According to ML-DFT (r2SCAN), Sc4IrPt2Sb in R-3m has an energy of the lowest plasmon mode of 13.2 eV.

At the ML-DFT (r2SCAN) level, Nd3Pd6Sb5 in #59 shows an energy of the lowest plasmon mode of 13.9 eV.

According to ML-DFT (r2SCAN), SrRu2In2 in P1 has an energy of the lowest plasmon mode of 12.1 eV.

According to ML-DFT (r2SCAN), Ho3Ir2P3 in #63 has an energy of the lowest plasmon mode of 18.3 eV.

According to ML-DFT (r2SCAN), Mg2RhZn in #225 has an energy of the lowest plasmon mode of 13.4 eV.

At the ML-DFT (r2SCAN) level, MgPt3Rh in #63 shows an energy of the lowest plasmon mode of 21.1 eV.

According to ML-DFT (r2SCAN), SeZn5 in #8 has an energy of the lowest plasmon mode of 13.2 eV.

According to ML-DFT (r2SCAN), Ni2PScSn in #129 has an energy of the lowest plasmon mode of 17.3 eV.

At the ML-DFT (r2SCAN) level, CaGaInRh3 in #187 shows an energy of the lowest plasmon mode of 10.9 eV.

According to ML-DFT (r2SCAN), AuPd4Zn2Sn in P4/mmm has an energy of the lowest plasmon mode of 13.0 eV.

At the ML-DFT (r2SCAN) level, CoGa3N in #221 shows an energy of the lowest plasmon mode of 14.9 eV.

According to ML-DFT (r2SCAN), GaInLa2 in #123 has an energy of the lowest plasmon mode of 11.8 eV.